Surrogate-model predictions

Formula  Symmetry  Case  Theory  Remark  Result
sinoite (disilicon dinitride oxide)  -  barium-chlorine pair (Ba_Si–Cl_i)  ML-hybrid DFT (HSE06)  shallow levels aren't counted  transition level above valence band (-1/-2) 4 eV
alpha-beryllium oxide  -  arsenic-vacancy pair (As_O–V_Be)  ML-estimated hybrid DFT (HSE06)  shallow levels aren't counted  transition level above valence band (+3/+2) 1.17 eV
bixbyite In2O3  Ia-3  vacancy of In next to interstitial vanadium (V, which isn't a vacancy)  surrogate hybrid DFT (HSE06)  shallow levels aren't counted  transition level above valence band (+1/0) 1.73 eV
zinc-blende InP  F-43m  As on In's site next to Hf on In's site  ML-predicted hybrid DFT (HSE06)  shallow levels aren't counted  transition level above valence band (+2/+1) 0.49 eV
aluminum nitride  -  manganese-vacancy pair (Mn_Al–V_Al)  estimated hybrid DFT (HSE06)  shallow levels aren't counted  transition level above valence band (-2/-3) 3.04 eV
diamond cubic Si  Fd-3m  S on Si's site next to interstitial K  ML-hybrid DFT (HSE06)  shallow levels aren't counted  transition level above valence band (+2/+1) 0.13 eV
wurtzite GaN  P63mc  Cd on Ga's site next to interstitial Co  ML-hybrid DFT (HSE06)  shallow levels aren't counted  transition level above valence band (+1/0) 1.91 eV
HfZrO4  Pc  C on O's site next to In on Zr's site, an ordered alloy  estimated hybrid DFT (HSE06)  shallow levels aren't counted  transition level above valence band (+1/-1) 3.29 eV